Surrogate-model predictions

According to surrogate r2SCAN+rVV10, rhombohedral Ga₂O₃(0001)/rhombohedral CaCO₃(0001) has a separation work of 1.3 J/m^2.
At the surrogate r2SCAN+rVV10 level, tetragonal CdGeAs₂(100)/hexagonal CuAlO₂(101̄0) shows a separation work of 0.8 J/m^2.
At the surrogate r2SCAN+rVV10 level, Rh(001) on LaInO3(001) (orthorhombic perovskite structure) (remark: this method failed a lab check: a work of adhesion's change between two substrates) shows an ideal work of separation (W_sep) of 2.2 J/m^2.
According to surrogate r2SCAN+rVV10, tetragonal MnIr(112)/tetragonal Zr₅Te₄(110) has a separation work of 2.2 J/m^2.
At the surrogate r2SCAN+rVV10 level, tetragonal Ba₂Nb₅O₉(001)/cubic Ti₃AlC(100) shows a separation work of 3.5 J/m^2.
According to surrogate r2SCAN+rVV10, cubic La(100)/hexagonal WB₂(0001) has a separation work of 3.6 J/m^2.
At the surrogate r2SCAN+rVV10 level, cubic Ag(111)/tetragonal CoSn₂(101) shows a separation work of 1.7 J/m^2.
According to surrogate r2SCAN+rVV10, cubic TbMg(100)/tetragonal In(101) has a separation work of 2.3 J/m^2.
At the surrogate r2SCAN+rVV10 level, cubic CoGa(110)/orthorhombic Bi₂O₂S(021) (remark: this method failed a lab check: work of separation) shows a separation work of 0.9 J/m^2.
At the surrogate r2SCAN+rVV10 level, cubic GaSb(100)/orthorhombic RuAs₂(101) shows a separation work of 1.8 J/m^2.
At the surrogate r2SCAN+rVV10 level, orthorhombic V₆Si₅(010)/tetragonal TeO₂(100) (remark: this method failed a lab check: work of separation) shows a separation work of 3.6 J/m^2.
At the surrogate r2SCAN+rVV10 level, cubic YPt₂(100)/orthorhombic Bi₂TeO₆(010) (remark: this method failed a lab check: work of separation) shows a separation work of 3.4 J/m^2.